# Estimates from a network trained on simulations for possibly hypothetical materials

## TbCoSi in No. 129
ML-DFT-PBEsol results
remark: 4f levels left out
predicted E_gap: 0.0 eV

## Ag3Ir gate on amorphous alumina
ML-DFT-r2SCAN results
remark: a learned potential made the glass; this method failed a lab check
effective work function of the metal on the dielectric: 4.2 eV

## YGe contact to 3C-SiC(001)
ML-DFT-r2SCAN results
interface energy: 1.8 J/m2

## ordered MnSi0.5Sn0.5 in No. 225
ML-DFT-PBEsol results
electron-phonon resistivity at 300 K: 42 μΩ cm

## Bi2ScGaO in No. 53
ML-DFT-r2SCAN results
B0: 45 GPa

## NaLiBe3O4 in No. 2
ML-DFT-r2SCAN results
remark: without LO-TO splitting
highest Γ-point phonon frequency: 998 cm^-1

## Mo3Os2SiC in No. 227
ML-DFT-r2SCAN results
E_f: -0.1 eV atom⁻¹

## platinum(110) (Fm-3m)/nickel monosilicide (001) (Pnma) junction
ML-r²SCAN+rVV10 results
remark: this method failed a lab check
ideal work of separation: 4.9 J/m2